These calculated values have been blurred a little, so none is exact.

The GB segregation energy E_seg per defect that approximate r2SCAN meta-GGA assigns to a Σ9(221) grain boundary in Rh with F for its roomy atom is about -1.86 eV.
In this work, the CBO (top layer − the bottom layer) for 1L-Mo0.75W0.25S2/1L-SiH at the approximate r2SCAN+rVV10 with HSE06 band edges level is about -1.3 eV.
The table lists the approximate r2SCAN meta-GGA segregation energy from bulk GaSb for Si_Ga at the InAs/GaSb(001) interface (impurity sheet density 1.33×10¹⁴ cm⁻²) as -0.03 eV.
Entry for Be in place of Ge or Si at the interface of Ge on Si(001) (1.69×10¹⁴ per cm²): approximate r2SCAN meta-GGA E(impurity at interface) − E(impurity in bulk Si) = about -1.07 eV.
What does approximate HSE06 hybrid DFT give for the maximum saddle-point energy of jumps in which the solute moves of C migration by the vacancy mechanism in In2O3 (Ia-3, bixbyite, on O's site, paired with a vacancy of O, charge 0) (remark: r2SCAN's barrier changed by -0.36 eV from the smaller supercell to the larger, so it may not be converged in the cell's size)? about 1.88 eV.
The predicted binding energy (positive means attraction) for neutral defects for a Ga-for-Mg substitution complexed with a Li-for-Mg substitution in magnesium oxide MgO, using approximate HSE06 hybrid DFT, is 6.4 eV.
Turning to a P-for-Si substitution complexed with an Y-for-Hf substitution in zircon-type HfSiO4 (remark: some electrons of P_Si–Y_Hf(-4) may be the host's own; P_Si–Y_Hf(-4) may not be converged; some electrons of P_Si(-3) may be the host's own), the approximate PBE0 binding energy (positive means attraction) for (P_Si–Y_Hf)′′′′ from P_Si′′′ + Y_Hf′ amounts to about -0.3 eV.
Turning to N at an interstitial site complexed with O at an interstitial site in Si, the approximate HSE06 hybrid DFT metastable (+1/0) defect level below the bottom of the conduction band amounts to -0.18 eV.
Result for a Hf-for-Zr substitution complexed with a N-for-O substitution in baddeleyite (ZrO2), approximate r2SCAN meta-GGA level, lowest calculated energy vs. the NN pair (charge -1, separation 4.94 Å): 0.19 eV.
For P21/c LaTaO4(100) on P213 ZrOS(110), we find the approximate r2SCAN+rVV10 with HSE06 band edges CBO (film − the substrate) to be -0.70 eV.
Method: approximate r2SCAN meta-GGA; property: ΔE_m for 3D migration; structure: the N–vacancy pair moving on the O sublattice in bixbyite In2O3 (q = +1); value: 1.27 eV.
Question: For a La-for-Zr substitution complexed with a N-for-O substitution in hafnium zirconium oxide HfZrO4 (Pc, ordered alloy structure), what is the binding energy (positive means attraction) for (La_Zr–N_O)^• from La_Zr′ + N_O^•• in approximate PBE0? Answer: about 0.70 eV.
With the approximate HSE06 hybrid DFT functional, the binding energy (positive means attraction) for neutral defects for a vacancy of O next to interstitial H in HfO2 (Pca21) (remark: the atom fills the vacancy) works out to about 2.9 eV.
The approximate r2SCAN+rVV10 with HSE06 band edges value of the VBO (bottom layer − the top layer) for 1L-ZrNCl/1L-MoSi2N4 (remark: this method failed a lab check: barrier for holes) is about 1.1 eV.
Property: migration energy (E_m) parallel to [0 0 1]; system: Mn_i diffusion in zircon-type ZrSiO4 (q = 0, unpaired electrons: 3); approximate r2SCAN meta-GGA value: about 0.33 eV.
The approximate r2SCAN meta-GGA functional places the grain-boundary segregation free energy ΔG_seg for Hg in Au at 650 K at about -0.31 eV.
Question: For substitutional B complexed with substitutional Bi in Si, what is the binding energy (positive means attraction) for neutral defects in approximate HSE06 hybrid DFT? Answer: about 1.72 eV.
